Machine-learning estimates, not calculations

polar orthorhombic HfO2 (Pca21), Sn-on-Hf substitution and substitutional W on the Hf site on neighbouring sites
functional: estimated HSE06
binding energy (positive if they attract) (Sn_Hf(0) + W_Hf(+1) → Sn_Hf–W_Hf(+1)): 0.16 eV

monoclinic ZrO2, Sn on Zr's site next to a vacancy of Zr
functional: ML-HSE06
fixed-charge binding energy for Sn_Zr(0) + v_Zr(0) → Sn_Zr–v_Zr(0): 0.18 eV

4H-SiC (P63mc), In on C's site next to interstitial H
functional: estimated HSE06
energy gain upon In_C(0) + H_i(+1) → In_C–H_i(+1): 1.11 eV